Estimates, from a fitted model

For each compound: ML-estimated static dielectric constant; ML-estimated shear modulus G [GPa]; ML-estimated highest phonon frequency [cm-1]; ML-estimated forbidden gap [electronvolts]
BaV2In2O9 = 11 36 930 2.88
Ga0.9B0.1P = 12 59 560 2.09
Co0.95Mg0.05ZnAs2O7 = 9 43 930 3.31
Na4H3BrO3 = 5.4 10 3100 5.00
BaLiAs = 19 27 330 1.31
LaSnPO6 = 12 54 990 5.14
Sr2Al5H19 = 9 20 1900 4.49
Li2MgCO4 = 6.7 36 1600 7.19
Sr4PrAl3O10 (Cm, #8) = 13 55 830 5.90
ScGaO3 = 15 90 700 4.93
PtC2Bi2O9 = 18 31 1500 2.13
Be0.25Mg0.75O (Fm-3m, #225) = 10 130 680 7.95
LuSnNbO6 = 19 77 820 3.89
Ni4Ta2O9 = 13 80 810 3.37
Mg2HfO4 = 12 90 730 5.94
FeH2P1.98As0.02O7 = 6.2 30 2300 3.43
Ba5Zn2Si4HgO16 = 11 39 980 4.29
TiNbRhO6 = 32 90 830 1.75
Cd2Si = 23 33 210 0.51
BiScSSe2 = 49 24 300 0.57
AlH3C3S6 = 4.9 6.3 2700 3.43
CsBaF3 = 9 16 270 9.84
Pb0.8Cu0.2Zn0.283Nb0.567Ti0.15O3 (P4mm, #99) = 58 40 880 2.55
CaNb2S6 = 21 23 430 1.37
Ca0.87Sr0.13MnO3 = 38 100 730 1.45
Sr9In2Sb3N5 = 17 29 500 0.86
Sr11Dy3Tm4Rh3O26 = 14 64 650 2.58
NdYO3 = 22 72 610 5.39
MgSnO2 = 11 34 610 2.61
KP3 = 9 9 600 2.07
Pr3Se2Li3O12 = 13 55 800 4.30
NaBeF3 (sodium trifluoroberyllate) = 6.4 22 890 10.81